Machine-learning estimates, not calculations

monoclinic ZrO2, Co interstitial directly beside a single Zr interstitial / ML-HSE06 / charge-neutral pair binding energy 0.82 eV
wurtzite AlN in P63mc, complex of the La_Al substitutional defect and Ti occupying one Al site at nearest-neighbour separation / estimated HSE06 / binding energy (positive if they attract) (La_Al(+1) + Ti_Al(+1) → La_Al–Ti_Al(+2)) -0.15 eV
c-BN, Si at a site normally held by B and Cr at an interstitial site on neighbouring sites / ML-estimated HSE06 (remark: shallow levels aren't counted) / +3/+2 charge-state transition energy above the VBM 1.43 eV
monoclinic HfO2, substitutional Sc on the Hf sublattice next to a N atom at an interstitial site / surrogate HSE06 / fixed-charge binding energy (q = -4) -0.44 eV
cubic ZnS, one Zn atom in an interstitial position next to a single B atom replacing Zn / ML-predicted HSE06 / binding energy (positive if they attract) (B_Zn(-1) + Zn_i(0) → B_Zn–Zn_i(-1)) 1.62 eV
InGaZnO4 in P2/m, nearest-neighbor pair of an extra, interstitial oxygen atom and interstitial gallium, an ordered alloy / ML-HSE06 / binding energy with pair and constituents neutral 2.75 eV
wurtzite ZnO, Fe_Zn-P_O pair / ML-estimated HSE06 (remark: shallow levels aren't counted) / thermodynamic +1/0 level above the valence band 1.28 eV
α-Al2O3, boron in place of one aluminum atom next to a V_Al vacancy / surrogate HSE06 (remark: shallow levels aren't counted) / 0/-1 charge-state transition energy above the VBM 1.38 eV
wurtzite GaN, Sn replacing a Ga atom next to an extra, interstitial Be atom / ML-predicted HSE06 / binding energy (positive if they attract) (Fermi level at the conduction band's bottom) 0.06 eV
rutile SnO2, nearest-neighbour pair of an interstitial F atom and substitutional Sr on the Sn site / ML-predicted HSE06 / fixed-charge binding energy for Sr_Sn(+1) + F_i(0) → Sr_Sn–F_i(+1) 1.32 eV
zinc-blende ZnSe, As_Zn substitution next to a Mo_Zn substitution / ML-predicted HSE06 / charge-neutral pair binding energy 0.4 eV
tetragonal SrTiO3 in I4/mcm, V_O defect next to I at a site normally held by O / estimated HSE06 (remark: shallow levels aren't counted) / energy of the +6/+5 transition above the valence band top 0.42 eV